| Crystal | Symmetry | Case | Method | Remark | Result |
|---|---|---|---|---|---|
| F$_{4}$OSeTl$_{2}$ | Cmcm, No. 63 | - | ML-r²SCAN+rVV10 | - | mean electron effective mass 0.8 m_e |
| non-crystalline Ti$_{0.61}$Mg$_{0.17}$Si$_{0.13}$Sr$_{0.09}$O$_{1.74}$ | - | - | ML-r²SCAN | a learned potential made the glass | formation energy -3.0 eV/atom |
| Ca$_{6}$Ga$_{7}$O$_{16}$ | I$\bar{4}$3d, No. 220 | vacancy-mediated Ca self-diffusion, path: the easiest | ML-r²SCAN on a learned potential's paths | - | migration barrier 1.7 eV |
| 2L-NbO$_{2}$I | - | - | ML-r²SCAN+rVV10 | this method failed a lab check | work of separation 0.27 J/m² |
| monolayer MoSe2 on TiS2 | - | - | ML-r²SCAN+rVV10 with HSE06 band edges | this method failed a lab check | electron barrier 1.7 eV |
| Al$_{2}$Ca$_{6}$La$_{4}$O$_{15}$ | C2/m, No. 12 | - | ML-r²SCAN | - | formation energy -3.4 eV/atom |
| chalcopyrite CdSb$_{2}$Si | - | Sb$_\text{Cd}$ | ML-HSE | further charges may be stable | transition level above valence band (+1/0) 0.7 eV |
| non-crystalline Ge$_{0.23}$Se$_{0.61}$S$_{0.16}$ | - | - | ML-r²SCAN+rVV10 | a learned potential made the glass | density 3.8 g/cm³ |
| Al$_{3}$SiY$_{4}$ | Imm2, No. 44 | - | ML-r²SCAN | - | plasma frequency 2.6 eV |
| KNb$_{0.5}$Ta$_{0.5}$O$_{3}$/BiLu$_{0.5}$Sc$_{0.5}$O$_{3}$ (substrate: LaAlO$_{3}$(001)) | - | - | an ML model of a dielectric-dependent hybrid + SOC | this method failed a lab check | hole barrier from the first layer into the second -1.3 eV |
| Ga$_{2}$MgPb$_{2}$Y$_{3}$ | P2$_{1}$/m, No. 11 | - | ML-r²SCAN | without LO-TO splitting | highest zone-center phonon frequency 250 cm-1 |
| LaSc$_{0.25}$Ga$_{0.75}$O$_{3}$/Sr$_{0.5}$Ca$_{0.5}$Sn$_{0.25}$Ti$_{0.75}$O$_{3}$ (substrate: BaTiO$_{3}$(001)) | - | - | an ML model of a dielectric-dependent hybrid + SOC | this method failed a lab check | electron barrier from the first layer into the second -2.5 eV |